Machine-learning estimates, not calculations

hexagonal La2O3, As at a La site next to Sn replacing a La atom by ML-estimated HSE06 → energy lowering upon pairing, As_La(0) + Sn_La(+1) → As_La–Sn_La(+1) 0.43 eV
wurtzite ZnO (P63mc), single In atom replacing Zn directly beside a single Ni interstitial by ML-estimated HSE06 → complex binding energy for total charge +1 0.03 eV
orthorhombic Si2N2O, N at a site normally held by O and a vacancy left by a missing N atom side by side by estimated HSE06 → binding energy for all-neutral constituents 2.22 eV
α-quartz SiO2, P_O-F_i pair by ML-estimated HSE06 → binding energy (positive if they attract) (P_O(+1) + F_i(+1) → P_O–F_i(+2)) 4.2 eV
zinc-blende InP, B on In's site next to Be on In's site by ML-estimated HSE06 → charge-neutral pair binding energy -0.16 eV
bixbyite In2O3, La on In's site next to interstitial Mn by ML-HSE06 → binding energy for E_F pinned at the conduction band's bottom 0.15 eV
wurtzite GaN (P63mc), complex of In in place of one Ga atom and a Na atom at an interstitial site by estimated HSE06 → equilibrium binding energy at the conduction band's bottom 0.07 eV
zinc-blende GaAs (F-43m), nearest-neighbor pair of interstitial oxygen and a nickel atom at an interstitial site by surrogate HSE06 → binding energy with the Fermi level at the valence band's top 0.23 eV
rutile GeO2, Ta at a site normally held by Ge in the first coordination shell of N on the O sublattice by surrogate HSE06 → binding energy associated with N_O(0) + Ta_Ge(+1) → N_O–Ta_Ge(+1) -0.19 eV
InGaZnO4 (P2/m), W_In substitution paired with an extra, interstitial gallium atom, an ordered alloy by ML-estimated HSE06 → binding energy of the +2 complex 0.39 eV
sapphire (Al2O3), C on the O site beside B replacing an Al atom by ML-predicted HSE06 → binding energy of the +6 complex 2.77 eV
cassiterite (SnO2), H_i defect paired with the Ti_Sn substitutional defect at nearest-neighbour distance by surrogate HSE06 → binding energy of the complex formed via Ti_Sn(0) + H_i(+1) → Ti_Sn–H_i(+1) 0.23 eV
cubic diamond (C), Be on C's site next to interstitial Ni by estimated HSE06 → fixed-charge binding energy for Be_C(-2) + Ni_i(0) → Be_C–Ni_i(-2) 0.92 eV
rock-salt MgO, P-on-Mg substitution in the first coordination shell of substitutional Ni on the Mg site by surrogate HSE06 → binding energy of the complex formed via Ni_Mg(-1) + P_Mg(+1) → Ni_Mg–P_Mg(0) 1.2 eV
4H-SiC (P63mc), Mn_Si-Pd_Si pair by estimated HSE06 → pair binding energy (Mn_Si(-1) + Pd_Si(-1) → Mn_Si–Pd_Si(-2)) -0.1 eV
CuAu-I ordered InGaAs2, one Sn atom in place of a host Ga atom with interstitial N as its nearest neighbour, an ordered alloy by ML-predicted HSE06 → binding energy for E_F pinned at the valence band's top -0.2 eV
silicon, Pt substituting for Si beside Ba substituting for Si by ML-estimated HSE06 → neutral complex dissociation energy 1.78 eV
2H-MoS2 (P63/mmc), Ga_Mo-Cu_i pair by ML-estimated HSE06 → binding energy (positive if they attract) (Fermi level at mid-gap) 1.23 eV
cubic cerium dioxide, vanadium at an interstitial site complexed with Ni substituting for Ce by ML-HSE06 → binding energy (positive if they attract) (Ni_Ce(-2) + vanadium_i(+3) → Ni_Ce–vanadium_i(+1)) 2.11 eV
monoclinic ZrO2, complex of Ca in place of one Zr atom and substitutional Cd on the Zr sublattice by ML-estimated HSE06 → Fermi-level-dependent binding energy at the host's own trapped hole's level 0.84 eV
wurtzite BeO, single In atom replacing Be directly beside S on the O sublattice by ML-estimated HSE06 → binding energy (positive if they attract) (In_Be(-1) + S_O(0) → In_Be–S_O(-1)) 1.11 eV
c-BN, substitutional Ag on the B site and Zn occupying one B site on neighbouring sites by ML-predicted HSE06 → neutral complex dissociation energy 0.91 eV
w-AlN, complex of K replacing an Al atom and a S atom occupying a N site by surrogate HSE06 → defect-pair binding energy for K_Al(0) + S_N(+1) → K_Al–S_N(+1) 0.8 eV
2H-WS2, Al on W's site next to In on W's site by ML-predicted HSE06 → binding energy when E_F lies at the conduction band's bottom -2.08 eV
Cu2O (Pn-3m), O interstitial and the C-on-O substitution side by side by estimated HSE06 → binding energy (positive if they attract) (C_O(0) + O_i(0) + h⁺ → C_O–O_i(+1)) 1.91 eV
α-SnO (P4/nmm), Be atom occupying a Sn site paired with N on the O site by ML-predicted HSE06 → binding energy (positive if they attract) (Be_Sn(0) + N_O(-1) → Be_Sn–N_O(-1)) 0.18 eV
Hf0.5Zr0.5O2 in hafnia's polar orthorhombic form, with Hf and Zr in alternate (001) planes, nearest-neighbour configuration of W on the Hf sublattice and Sr at a site normally held by Hf by surrogate HSE06 → charge-conserving binding energy for Sr_Hf(0) + W_Hf(+2) → Sr_Hf–W_Hf(+2) 0.37 eV
monoclinic HfO2 (P21/c), single H interstitial immediately neighbouring Cu occupying one Hf site by ML-estimated HSE06 → binding energy (positive if they attract) (Cu_Hf(-2) + H_i(+1) → Cu_Hf–H_i(-1)) 1.33 eV
β-Si3N4, C_Si-Zn_Si pair by ML-HSE06 → complex binding energy, C_Si(0) + Zn_Si(-1) → C_Si–Zn_Si(-1) 0.98 eV
β-Ga2O3, interstitial Li in the first coordination shell of an extra Be atom between lattice sites by ML-predicted HSE06 → binding energy at E_F = mid-gap -0.56 eV